Estimates for ideal, clean interfaces

orthorhombic V3B4(001)/rhombohedral Ba3As2O8(0001) by ML-r2SCAN+rVV10 (remark: this method failed a lab check: work of separation) -> interfacial work of separation 0.65 J/m2
Ni(001)/Mo-terminated SrMoO3(001) (cubic perovskite type) interface by ML-r2SCAN+rVV10 (remark: this method has passed no lab check, and failed one on pairs that react) -> interfacial work of separation 2.75 J/m2
Pm-3m Pd3Sn(100) on P4/mmm FePt(001) by ML-r2SCAN+rVV10 -> interfacial work of separation 4.87 J/m2
cubic Mo(110)/cubic FeNi3(110) by ML-r2SCAN+rVV10 -> interfacial work of separation 5.32 J/m2